Surrogate-model predictions for possibly hypothetical materials (not simulated directly)

We ran ML-DFT-r2SCAN on Tb on AlN(10-10) and found that its specific interface energy γ_i is 0.4 J m⁻².
We ran ML-DFT-r2SCAN on orthorhombic Ca4PdPt3 (space group Pmm2) and found that its formation energy per atom is -0.9 eV per atom.
We ran ML-DFT-r2SCAN on cubic CoNiZnAl (space group F-43m) and found that its predicted energy gap is 0.0 eV.
We ran ML-DFT-r2SCAN on rhombohedral ScNiAgC (space group R-3m) and found that its compression modulus is 135 GPa.
We ran ML-r2SCAN+rVV10 with HSE06 band edges on the hexagonal Sr(10-10)/cubic BAs(110) interface (remark: this method failed a lab check) and found that its φ_Bn is 1.3 eV.
We ran ML-r2SCAN+rVV10 with HSE06 band edges on P63/mmc Ti2AlC(0001) on R-3m B6O(01-12) (remark: this method failed a lab check) and found that its φ_Bn is 0.9 eV.
We ran ML-HSE06 + SOC on AlAs0.3125P0.6875/Ge on GaAs(001) (remark: this method failed a lab check) and found that its barrier height for electrons going from AlAs0.3125P0.6875 to Ge is 0.3 eV.
We ran an ML model of a learned potential on GaGeSbS glass (atomic ratio Ga:Ge:Sb:S = 12:3:10:75) and found that its mass per unit volume is 2.9 g cm⁻³.
When a neutral N-site vacancy (V_N) in monoclinic ZnHf4N5 (space group C2/m) (N-rich) is calculated with ML-DFT-r2SCAN, the E_form is 3.4 eV.
We ran ML-r2SCAN+rVV10 on a Ni(111)/OsB2(210) stack (remark: this method failed a lab check) and found that its work of separation is 3.8 J m⁻².
We ran ML-r2SCAN+U on FeVO4·2H2O (space group P21/c) (remark: without LO-TO splitting) and found that its ω_max(Γ) is 3673 cm⁻¹.
When migration of the Cd vacancy in monoclinic Hg2CdS3 (space group Cc) (ion charge: 2, path: the easiest) is calculated with ML-HSE06 on a learned potential's paths, the migration energy barrier is 0.8 eV.
When In–Ge–Ga–O glass (28.1 at.% In, 7.3 at.% Ge, 3.1 at.% Ga and 61.5 at.% O) is calculated with ML-r2SCAN+rVV10 (remark: a learned potential made the glass), the energy of formation is -1.8 eV per atom.
When the fcc Pt(100)/cation-ordered rock-salt Li3NbO4(110) interface is calculated with ML-r2SCAN+rVV10 with HSE06 band edges (remark: this method failed a lab check), the φ_Bn is 2.3 eV.
We ran ML-DFT-r2SCAN on amorphous SiO2 with a PtV metal gate (remark: a learned potential made the glass; this method failed a lab check) and found that its WF_eff is 4.5 eV.
We ran ML-r2SCAN+U on orthorhombic HgNi2CoF8 (space group Cmmm) (remark: without LO-TO splitting) and found that its ω_max(Γ) is 493 cm⁻¹.
We ran an ML model of a dielectric-dependent hybrid + SOC on the BiInO3/CaHfO3 heterojunction, (001) orientation, at the in-plane lattice constant of La0.5Y0.5Al0.25Lu0.75O3 (remark: this method failed a lab check) and found that its barrier height for electrons going from BiInO3 to CaHfO3 is 2.1 eV.
We ran ML-r2SCAN with HSE06 band edges on the N self-interstitial (N_i) in tetragonal Li8N2S (space group I41md) (remark: further charges may be stable) and found that its (0/+) defect level above the top of the valence band is 1.4 eV.
We ran ML-DFT-r2SCAN on rhombohedral Nb5Tc3O23(10-17) (space group R3) and found that its surface formation energy is 0.5 J m⁻².
When orthorhombic Ba4LuTaO8 (space group Cmmm) is calculated with ML-DFT-r2SCAN, the m_h is 2.7 mₑ.
We ran ML-DFT-r2SCAN on cubic Mn4Zn3Al (space group Im-3m) and found that its formation energy per atom is -0.1 eV per atom.
We ran ML-DFT-HSE06 on the Ga self-interstitial (Ga_i) in orthorhombic BaGa4O7 (space group Pmn21) (remark: further charges may be stable) and found that its (0/+) defect level above the top of the valence band is 4.6 eV.
We ran ML-DFT-r2SCAN on FeTaB glass (atomic ratio Fe:Ta:B = 53:24:23) (remark: a learned potential made the glass) and found that its density (d) is 10.7 g cm⁻³.
When trigonal Rb3CeU2CoPO13 (space group P3m1) is calculated with ML-r2SCAN+U, with HSE06's ε∞, the low-frequency dielectric constant is 14.